Machine-learning estimates for possibly hypothetical materials

formula; symmetry; functional; reciprocal dispersive power
C14H30CuAs8O2Ru2; #2; ML-r2SCAN+rVV10 shifted to the HSE06 gap; 14.1
CuGd2SrO5; #62; ML-r2SCAN shifted to the HSE06 gap; 24.4
C4H16N2O10; #2; ML-r2SCAN shifted to the HSE06 gap; 67
C30H28Se2; #2; ML-r2SCAN+rVV10 shifted to the HSE06 gap; 15.3
Cu3SrO4; #65; ML-r2SCAN shifted to the HSE06 gap; 8.6
Rb2BF6; #8; ML-r2SCAN shifted to the HSE06 gap; 20.1
ClO2RuF6; #13; ML-r2SCAN+rVV10 shifted to the HSE06 gap; 12.9
Na3Li2Br5; I4/mmm; ML-r2SCAN+rVV10 shifted to the HSE06 gap; 36.9
YbH17C16Cl2O2; #2; ML-r2SCAN+rVV10 shifted to the HSE06 gap; 20.3
PdCu2F8; #12; ML-r2SCAN+U+rVV10 shifted to the HSE06 gap; 8.9
SnNa2CsF8; #10; ML-r2SCAN shifted to the HSE06 gap; 48.0
TiSnF6; #148; ML-r2SCAN shifted to the HSE06 gap; 19.2